ML estimates for possibly hypothetical materials (not simulated directly):

ML-r²SCAN predicts that Ca3Ga2Ge2O10 (space group R3c) has a largest electromechanical coupling k_t² of 0.31 %.

ML-r²SCAN gives LiSm3SnS7 (space group P63) a largest electromechanical coupling k_t² of 11.98 %.

ML-r²SCAN predicts that Li2TaVO6 (space group P4mm) has a largest electromechanical coupling k_t² of 15.98 %.

ML-r²SCAN predicts that CuInSiS4 (space group I-4) has a largest electromechanical coupling k_t² of 1.25 %.

ML-r²SCAN predicts that KGeIO6 (space group P312) has a largest electromechanical coupling k_t² of 0.00 %.

ML-r²SCAN predicts that Tm4Zr3O12 (space group P1) has a largest electromechanical coupling k_t² of 0.56 %.

ML-r²SCAN predicts that Sr3Al3Si2SbS14 (space group P321) has a largest electromechanical coupling k_t² of 1.82 %.

ML-r²SCAN+rVV10 and r²SCAN predicts that Ba7SrP4O2 (space group P3) has a largest electromechanical coupling k_t² of 2.30 %.

ML-r²SCAN+U and HSE06 gives Zn2PdCl6 (space group R3) a largest electromechanical coupling k_t² of 1.06 %.

ML-r²SCAN predicts that Ag4BeSi2S7 (space group Cc) has a largest electromechanical coupling k_t² of 1.61 %.

ML-r²SCAN gives Tm2GeS (space group I-42d) a largest electromechanical coupling k_t² of 0.59 %.

ML-r²SCAN+U and HSE06 gives Ca2V3O8 (space group P63) a largest electromechanical coupling k_t² of 1.60 %.